Machine-learning estimates, not calculations

Q: What does ML-predicted r²SCAN+rVV10 give for hexagonal WC(10-11) with a tetragonal Sn(110) overlayer?
A: The ideal work of separation (W_sep) is 2.72 J m-2.

Task: estimate the ML-predicted r²SCAN+rVV10 result for hexagonal MnTe(10-12) with a trigonal CaMg2Bi2(0001) overlayer.
Answer: ideal work of separation (W_sep) 0.66 J m-2

Task: estimate the ML-predicted r²SCAN+rVV10 result for hexagonal NbGe2(10-10) with a cubic Pt(100) overlayer.
Answer: ideal work of separation (W_sep) 4.46 J m-2

Q: What does ML-predicted r²SCAN+rVV10 give for TiO2(110) (P42/mnm) with a hexagonal AgCoO2(0001) overlayer?
A: The ideal work of separation (W_sep) is 0.94 J m-2.

Q: What does ML-predicted r²SCAN+rVV10 give for cubic LaMg2(111) with a cubic Mo3Ga(111) overlayer?
A: The ideal work of separation (W_sep) is 3.01 J m-2.

Task: estimate the ML-predicted r²SCAN+rVV10 result for P-6m2 TaN(11-20) on Fd-3m YRh2(110).
Answer: ideal work of separation (W_sep) 3.59 J m-2

Q: What does ML-predicted r²SCAN+rVV10 give for rhombohedral RbTmO2(0001) with a rhombohedral Bi2Te2S(0001) overlayer?
A: The ideal work of separation (W_sep) is 0.33 J m-2.

Task: estimate the ML-predicted r²SCAN+rVV10 result for cubic CaF2(111) with a rhombohedral RbHoS2(0001) overlayer.
Answer: ideal work of separation (W_sep) 0.16 J m-2

Q: What does ML-predicted r²SCAN+rVV10 give for Pt3Sn(111) on top of Si-terminated CoSi(111) (FeSi type) (remark: this method has passed no lab check, and failed one on pairs that react)?
A: The separation work is 3.26 J m-2.

Task: estimate the ML-predicted r²SCAN+rVV10 result for tetragonal Ti3Ge(110) with a cubic TiW(110) [bcc (110)] overlayer.
Answer: ideal work of separation (W_sep) 3.82 J m-2

Q: What does ML-predicted r²SCAN+rVV10 give for Y(0001) on top of BaSO4(100) (baryte type) (remark: this method failed a lab check: a work of adhesion's change between two substrates)?
A: The separation work is 1.17 J m-2.

Q: What does ML-predicted r²SCAN+rVV10 give for monoclinic Ba2ZnO3(001) with an orthorhombic Ga(111) overlayer (remark: this method failed a lab check: work of separation)?
A: The ideal work of separation (W_sep) is 1.24 J m-2.

Task: estimate the ML-predicted r²SCAN+rVV10 result for I-43d Y2C3(100) on Pm-3n Nb3Au(100).
Answer: ideal work of separation (W_sep) 2.63 J m-2

Task: estimate the ML-predicted r²SCAN+rVV10 result for hexagonal NbSe2(0001) with a hexagonal WN(0001) overlayer.
Answer: ideal work of separation (W_sep) 1.98 J m-2

Q: What does ML-predicted r²SCAN+rVV10 give for tetragonal MoO2(100) with a hexagonal Sr(10-11) overlayer?
A: The ideal work of separation (W_sep) is 2.43 J m-2.

Task: estimate the ML-predicted r²SCAN+rVV10 result for cubic ZrB12(100) with a cubic LaCd(100) overlayer.
Answer: ideal work of separation (W_sep) 3.34 J m-2

Task: estimate the ML-predicted r²SCAN+rVV10 result for Ce(001) on top of TiSi2(010) (C49 structure) (remark: this method has passed no lab check, and failed one on pairs that react).
Answer: separation work 2.74 J m-2

Task: estimate the ML-predicted r²SCAN+rVV10 result for InSe(0001) (P63/mmc) with a tetragonal BaS3(101) overlayer.
Answer: ideal work of separation (W_sep) 0.28 J m-2

Task: estimate the ML-predicted r²SCAN+rVV10 result for tetragonal MoB(001) with a cubic TiTc(110) overlayer.
Answer: ideal work of separation (W_sep) 5.49 J m-2

Q: What does ML-predicted r²SCAN+rVV10 give for cubic TlBr(110) with a cubic TaC(100) overlayer (remark: this method failed a lab check: work of separation)?
A: The ideal work of separation (W_sep) is 0.7 J m-2.

Q: What does ML-predicted r²SCAN+rVV10 give for cubic AuZn(110) with a trigonal Ag2F(01-11) overlayer?
A: The ideal work of separation (W_sep) is 1.73 J m-2.

Q: What does ML-predicted r²SCAN+rVV10 give for tetragonal Hf3Si2(110) with a cubic RuAl(111) overlayer?
A: The ideal work of separation (W_sep) is 5.63 J m-2.

Q: What does ML-predicted r²SCAN+rVV10 give for P3112 V6C5(0001) on Pm-3m PrB6(111)?
A: The ideal work of separation (W_sep) is 3.27 J m-2.

Task: estimate the ML-predicted r²SCAN+rVV10 result for rhombohedral BiI3(0001) with an orthorhombic Cu2MgSiSe4(010) overlayer.
Answer: ideal work of separation (W_sep) 0.2 J m-2